## CrAsTe (space group No. 198), gallium replacing arsenic, defect formation energy minimized over growth conditions
ML-r2SCAN with HSE06 band edges results
remark: further charges may be stable
defect formation enthalpy with the Fermi energy at midgap: 1.3 eV

## NaLa2FeO6 (space group P21/c), Na on Fe's site
ML-hybrid DFT (HSE06) results
remark: further charges may be stable
(0/-1) CTL above the VBM: 0.9 eV

## HfB2 on Si(001)
ML-r2SCAN with HSE06 band edges results
remark: this method failed a lab check
electron Schottky barrier: 0.4 eV

## Cmcm NaAlF4(010) on R-3m ScAlCO(01-12)
ML-r2SCAN+rVV10 with HSE06 band edges results
barrier height for holes going from NaAlF4 to ScAlCO: -7.1 eV

## amorphous Al0.8Si0.2N1.07 on InGaSb2
ML-r2SCAN with hybrid band edges results
remark: a learned potential made the glass; this method failed a lab check
CBO (Al0.8Si0.2N1.07 relative to InGaSb2): 2.2 eV

## amorphous Y47Zr43La10 oxynitride with 21% N
ML-r2SCAN+rVV10 results
remark: a learned potential made the glass
energy of formation from the elements: -3.3 eV atom⁻¹

## AgGd3SiS7 (space group No. 173)
ML-DFT (r2SCAN) results
effective hole mass: 1.5 m_e

## La4IBr2ClO4 (space group No. 99)
ML-DFT (r2SCAN) results
compression modulus: 35 GPa